Task: estimate the ML-r2SCAN+rVV10 with HSE06 band edges result for Imma SiB3(010) on F-43m InP(100).
Answer: VBO (film relative to the substrate) -0.31 eV

Q: What does ML-DFT-r2SCAN give for CoB2 (space group P21/m)?
A: The mean linear CTE at 300 K is 6.9 10⁻⁶/K.

Q: What does ML-DFT-r2SCAN give for the (010) face of C<sub>18</sub>H<sub>16</sub>O<sub>5</sub>S (space group P-1, no. 2) (from the bulk band edges)?
A: The ionisation energy is 5.42 eV.

Task: estimate the ML-DFT-r2SCAN result for Li<sub>3</sub>Cu<sub>2</sub>Sb<sub>2</sub> (space group P-4m2, no. 115).
Answer: B<sub>0</sub> 60 GPa

Q: What does ML-DFT-HSE06 give for Cs<sub>2</sub>Ag<sub>2</sub>TiTe<sub>4</sub> (space group P4<sub>2</sub>/mcm, no. 132)?
A: The estimated band-gap energy is 1.64 eV.

Q: What does ML-HSE06 with spin–orbit coupling give for the InGaAs (In fraction 0.1875)/InGaAs (In fraction 0.625) interface, (001) orientation, at the in-plane lattice constant of GaP<sub>0.5625</sub>Sb<sub>0.4375</sub> (remark: this method failed a lab check)?
A: The VBO (first layer relative to the second layer) is -0.14 eV.

Q: What does ML-HSE06 on a learned potential's paths give for P migration by the interstitial mechanism in Tl2AlP3 (space group I-4m2) (path: the easiest)?
A: The diffusion barrier is 0.71 eV.

Q: What does an ML model of a dielectric-dependent hybrid with spin–orbit coupling give for Ca0.5Pb0.5Zr0.25Ti0.75O3/KTa0.75Nb0.25O3 on LaAl0.75Sc0.25O3(001) (remark: this method failed a lab check)?
A: The VBO (first layer relative to the second layer) is 1.54 eV.

Q: What does ML-r2SCAN+rVV10 give for C<sub>17</sub>H<sub>18</sub>N<sub>2</sub>O<sub>3</sub> (space group P-1, no. 2)?
A: The effective mass of electrons is 7.4 m_e.

Task: estimate the ML-DFT-r2SCAN result for the (0001) surface of Zr2Au (space group P63/mmc).
Answer: workfunction 3.52 eV

Q: What does ML-DFT-r2SCAN give for the (110) face of Zr<sub>3</sub>Zn<sub>9</sub>Ag<sub>3</sub>Pd<sub>2</sub>Pt (space group P4/mmm, no. 123)?
A: The workfunction is 4.19 eV.

Q: What does ML-r2SCAN+rVV10 give for the (001) face of Ge<sub>2</sub>OS (space group P2<sub>1</sub>/m, no. 11)?
A: The E<sub>surf</sub> is 0.21 J m-2.

Task: estimate the ML-DFT-r2SCAN result for the (10-14) face of Hf<sub>3</sub>B<sub>4</sub>N (space group R-3m, no. 166).
Answer: E<sub>surf</sub> 2.85 J m-2

Q: What does ML-DFT-r2SCAN give for Eu<sub>5</sub>Tc<sub>2</sub>O<sub>12</sub> (space group C2/m, no. 12)?
A: The E<sub>form</sub> is -2.74 eV atom⁻¹.

Task: estimate the ML-DFT-r2SCAN result for platinum containing dissolved yttrium at 600 kelvin.
Answer: free energy change per solute atom on segregation from the bulk to grain boundaries -0.72 eV

Q: What does ML-DFT-r2SCAN give for a single titanium impurity atom in silver?
A: The solution energy relative to the elemental solute is 0.60 eV.

Task: estimate the ML-r2SCAN with HSE06's shift result for amorphous Si<sub>0.4</sub>Y<sub>0.33</sub>B<sub>0.27</sub>O<sub>0.54</sub>N<sub>0.77</sub> (remark: a learned potential made the glass; this method failed a lab check).
Answer: estimated optical gap E<sub>opt</sub> from Tauc extrapolation 4.25 eV

Q: What does an ML model of a dielectric-dependent hybrid with spin–orbit coupling give for the β-Al<sub>1.25</sub>In<sub>0.25</sub>Ga<sub>0.5</sub>O<sub>3</sub>/β-(Al<sub>0.625</sub>Ga<sub>0.375</sub>)<sub>2</sub>O<sub>3</sub> interface, (010) orientation, at the in-plane lattice constant of β-Al<sub>0.5</sub>In<sub>0.25</sub>Ga<sub>1.25</sub>O<sub>3</sub> (remark: this method failed a lab check)?
A: The CBO (second layer relative to the first layer) is 0.53 eV.

Task: estimate the ML-r2SCAN+rVV10 result for AlO<sub>2</sub>H (100) [Pnma] on top of Ca<sub>4</sub>As<sub>2</sub>O (101) [I4/mmm] (remark: this method failed a lab check).
Answer: work of interfacial separation 0.78 J m-2

Q: What does ML-DFT-r2SCAN give for PtTl/a-ZrO<sub>2</sub> (remark: a learned potential made the glass; this method failed a lab check)?
A: The effective work function (EWF) is 4.20 eV.

Task: estimate the ML-r2SCAN+rVV10 result for the (041) face of ordered In<sub>2.5</sub>Ga<sub>2.5</sub>As<sub>3</sub>S<sub>3</sub> (space group Cm, no. 8).
Answer: E<sub>surf</sub> 0.68 J m-2

Q: What does ML-r2SCAN+D3 give for amorphous Se<sub>85</sub>As<sub>15</sub> (remark: a learned potential made the glass)?
A: The estimated E<sub>g</sub> (without band tails) is 1.61 eV.

Task: estimate the ML-r2SCAN+rVV10 result for tin tungstate (010) [Pnna] on top of YAg (110) [Pm-3m] (remark: this method failed a lab check).
Answer: work of interfacial separation 1.83 J m-2

Task: estimate the ML-DFT-r2SCAN result for ScFe<sub>4</sub>Sn<sub>6</sub> (space group Fmm2, no. 42).
Answer: Drude plasma frequency 2.03 eV